A fitted model's guesses for possibly hypothetical materials (not calculations):

When Si on S's site in K2MgSiS4 in C2 is calculated with ML-r2SCAN+rVV10 with HSE06 band edges (remark: further charges may be stable), the transition level below conduction band (+1/0) is 2.62 eV.

We ran ML-HSE06 hybrid DFT on a C dopant on a Sb site (C<sub>Sb</sub>) in lanthanum orthoantimonate in #14 (remark: further charges may be stable) and found that its transition level below conduction band (0/-1) is 3.23 eV.

When O<sub>6</sub>TiV<sub>2</sub>Zr in #146 is calculated with ML-r2SCAN+U, the mean sound speed is 4.34 km/s.

When Ag<sub>4</sub>Ba<sub>3</sub>Ca<sub>3</sub>Ga<sub>10</sub>Sr in #156 is calculated with ML-r2SCAN meta-GGA, the hydrostatic bulk modulus is 42 GPa.

We ran ML-r2SCAN meta-GGA on AuSi<sub>3</sub> in #194 and found that its resistivity times mean free path along worst axis is 28.2 ×10⁻¹⁶ Ω m².

When La8Mg3Al16Ag12Pd in C2/m is calculated with ML-r2SCAN meta-GGA, the volume is 21.4 Å³ per atom.

When K2Sr2LaTa2Ti2N9 in P4/nmm is calculated with ML-r2SCAN meta-GGA, the Young's modulus is 126 GPa.

When Nd<sub>6</sub>S<sub>2</sub>Ti in #58 is calculated with ML-r2SCAN meta-GGA, the density is 6.17 g/cm³.

When AsInIrO<sub>6</sub> in #163 is calculated with ML-r2SCAN meta-GGA, the Debye temperature of the mean phonon frequency is 750 K.

We ran ML-r2SCAN+rVV10 on amorphous Bi<sub>14</sub>C<sub>39</sub>O<sub>20</sub>H<sub>27</sub> (at.%, density 2.329 g/cm³) (remark: a learned potential made the glass) and found that its mean bond length is 1.885 Å.

We ran ML-r2SCAN+rVV10 on N<sub>2</sub>Sr<sub>6</sub>Te<sub>3</sub> in #167 and found that its electron mass (along c) is 0.40 m_e.

When LaAu3Zn5 in Pnma is calculated with ML-r2SCAN meta-GGA, the resistivity times mean free path is 17.8 ×10⁻¹⁶ Ω m².

We ran ML-r2SCAN meta-GGA on C<sub>3</sub>Pd<sub>2</sub>Ta<sub>4</sub> in #164 and found that its interband ε2 (5 eV) is 10.4.

We ran ML-r2SCAN+rVV10 on phosphorus(III) oxide in #227 and found that its electron density of states mass is 3.8 m_e.

We ran ML-r2SCAN meta-GGA on CrMnPd2 in P4/mmm and found that its absorption of a small sphere in water (700 to 1350 nm) is 4.08 μm²/μm³.

When CuGaHoLa in #216 is calculated with ML-r2SCAN meta-GGA, the reflectance (650 nm) is 52.8 %.